Estimates from a network trained on simulations for materials that may not exist (not calculations).

platinum ditelluride monolayer/niobium carbide (100) interface by ML-r2SCAN+rVV10 -> ideal work of separation (unrelaxed) 0.88 J/m^2
zirconium disulfide monolayer/Ti3C2Cl2 interface by ML-r2SCAN+rVV10 -> ideal work of separation (unrelaxed) 0.25 J/m^2
monolayer HfSe2 on Nb(110) by ML-r2SCAN+rVV10 -> ideal work of separation (unrelaxed) 1.80 J/m^2
titanium trisulfide monolayer/bismuth(01-12) interface by ML-r2SCAN+rVV10 -> ideal work of separation (unrelaxed) 0.38 J/m^2
monolayer BiOBr on NiTe2 by ML-r2SCAN+rVV10 -> ideal work of separation (unrelaxed) 0.24 J/m^2
hafnium disulfide monolayer/gold(100) interface by ML-r2SCAN+rVV10 -> ideal work of separation (unrelaxed) 0.63 J/m^2
monolayer GeS on Ru(0001) by ML-r2SCAN+rVV10 -> ideal work of separation (unrelaxed) 2.50 J/m^2
germanium monosulfide monolayer/indium(101) interface by ML-r2SCAN+rVV10 -> ideal work of separation (unrelaxed) 0.49 J/m^2
arsenene monolayer/titanium diselenide interface by ML-r2SCAN+rVV10 -> ideal work of separation (unrelaxed) 0.27 J/m^2
monolayer WSi2N4 on Td-WTe2 by ML-r2SCAN+rVV10 -> ideal work of separation (unrelaxed) 0.27 J/m^2
zirconium triselenide monolayer/platinum ditelluride interface by ML-r2SCAN+rVV10 -> ideal work of separation (unrelaxed) 0.40 J/m^2
WSi2N4 monolayer/cobalt(0001) interface by ML-r2SCAN+rVV10 -> ideal work of separation (unrelaxed) 0.47 J/m^2
zirconium disulfide monolayer/nickel(100) interface by ML-r2SCAN+rVV10 -> ideal work of separation (unrelaxed) 2.08 J/m^2
monolayer arsenene on ZrSiS by ML-r2SCAN+rVV10 -> ideal work of separation (unrelaxed) 0.27 J/m^2
phosphorene monolayer/niobium(110) interface by ML-r2SCAN+rVV10 -> ideal work of separation (unrelaxed) 5.18 J/m^2
monolayer α-In2Se3 (octahedral In down) on Cu(100) by ML-r2SCAN+rVV10 -> ideal work of separation (unrelaxed) 1.58 J/m^2
monolayer GaTe on HfSiS by ML-r2SCAN+rVV10 -> ideal work of separation (unrelaxed) 0.29 J/m^2
molybdenum ditelluride monolayer/tin(101) interface by ML-r2SCAN+rVV10 -> ideal work of separation (unrelaxed) 0.40 J/m^2
tungsten disulfide monolayer/rhodium ditelluride interface by ML-r2SCAN+rVV10 -> ideal work of separation (unrelaxed) 0.30 J/m^2
tin selenide monolayer/thallium(10-10) interface by ML-r2SCAN+rVV10 -> ideal work of separation (unrelaxed) 0.50 J/m^2
tungsten disulfide monolayer/bismuth(0001) interface by ML-r2SCAN+rVV10 -> ideal work of separation (unrelaxed) 0.28 J/m^2
monolayer MoSe2 on Pd(100) by ML-r2SCAN+rVV10 -> ideal work of separation (unrelaxed) 1.46 J/m^2
monolayer PtS2 on TaN(100) by ML-r2SCAN+rVV10 -> ideal work of separation (unrelaxed) 2.85 J/m^2
MoSi2N4 monolayer/nickel(111) interface by ML-r2SCAN+rVV10 -> ideal work of separation (unrelaxed) 0.52 J/m^2